# ML estimates (not simulated directly)

[ML-r2SCAN with HSE06 band edges] AlNbO₄ (space group C2/m), N-for-O substitution, in the growth that favours it most (remark: further charges may be stable): defect formation energy at mid-gap = 2.43 eV
[ML-r2SCAN+rVV10 with HSE06 band edges] Zn(NH₃)HfO₃ (space group Pna2₁), N-on-O antisite defect (remark: further charges may be stable): charge-state transition level (0/-) referenced to the VBM = 2.24 eV
[ML-HSE06 + spin-orbit coupling] junction between In₀.₁₂₅Al₀.₈₁₂₅Ga₀.₀₆₂₅N and AlₓGa₁₋ₓN (x = 0.0625) grown on In₀.₁₈₇₅Ga₀.₈₁₂₅N(0001) (remark: this method failed a lab check): valence band offset (first layer relative to the second layer) = -0.33 eV
[ML-r2SCAN] AgGaUSe4 (space group P21/c): isotropic average of the lattice thermal conductivity tensor at room temperature without isotopic disorder (phonon Boltzmann equation, r2SCAN meta-GGA) = 0.72 W/m·K
[ML-HSE06] Mg5In7AuSe4S12 (space group Cc): predicted E_gap = 1.82 eV
[an ML model of a dielectric-dependent hybrid + spin-orbit coupling] junction between β-(InₓGa₁₋ₓ)₂O₃ (x = 0.25) and β-Ga₂O₃ grown on β-AlGaO₃(−201) (remark: this method failed a lab check): conduction band offset (second layer relative to the first layer) = 0.27 eV
[ML-RPBE] AuGa(011) slab (space group Pnma): energy of hydrogen adsorption with the revised Perdew–Burke–Ernzerhof (RPBE) functional = 0.16 eV
[ML-r2SCAN+rVV10] 1L GaSe/Zr (10-10): unrelaxed work of adhesion = 5.28 J m⁻²
[ML-r2SCAN with hybrid band edges] amorphous Si0.7Y0.3O1.85 on monolayer MoTe2 (remark: a learned potential made the glass; this method failed a lab check): CBO (insulator minus the semiconductor) = 2.16 eV
[ML-r2SCAN+rVV10 with HSE06 band edges] Fd-3m La2Sn2O7(100) on P2/c ScTaO4(010): valence band offset (film relative to the substrate) = 0.27 eV
[ML-r2SCAN] ZnSnP2 (space group I-42d), (110) surface: IP = 5.42 eV
[ML-r2SCAN] K₂Mg₆Pb₃ (space group P-62m): predicted E_gap = 0.00 eV
[ML-r2SCAN] Ca₉InAg₃Bi₂(010) slab (space group Cmcm): work function φ = 3.09 eV
[ML-r2SCAN] crystalline Zn/a-HfO₂ interface, interfacial oxygen 7 nm⁻² (remark: a learned potential made the glass): unrelaxed W_sep = 3.27 J m⁻²
[ML-r2SCAN with HSE06's shift] non-crystalline Ge₁₀Sb₆₃S₂₇ (at.%) (remark: a learned potential made the glass; this method failed a lab check): predicted Tauc-plot optical bandgap = 0.32 eV
[ML-r2SCAN] Ca2Pd2USe4 (space group Cm): formation energy per atom = -1.49 eV atom⁻¹
[ML-r2SCAN] a-Fe₆₂Si₂₀B₁₃P₅ (at.%) (remark: a learned potential made the glass): dens. = 6.57 g/cm3
[ML-r2SCAN+rVV10 with HSE06 band edges] MgS (100) [Fm-3m] grown on ZnCN₂ (110) [I-42d]: valence band offset (film relative to the substrate) = 0.82 eV
[ML-r2SCAN+rVV10 with HSE06 band edges] ZrO₂ (−111) (baddeleyite structure)–Pt₃Sn (111) interface: n-type barrier height = 2.02 eV
[ML-r2SCAN] BaInGa(101) slab (space group C2/m): surface energy per unit area = 0.59 J m⁻²
[ML-r2SCAN with HSE06 band edges] Au₂Bi in contact with CdTe (001) (remark: this method failed a lab check): n-type barrier height = 0.41 eV
[ML-r2SCAN] Ni₄PdCa (space group Pma2): formation energy per atom = -0.13 eV atom⁻¹
[ML-r2SCAN] CsSbClF3 (space group I-42m): electron effective mass = 1.19 m_e
[ML-r2SCAN] Gd₄CAl₂ (space group I4/mmm): shear modulus of elasticity = 38.4 GPa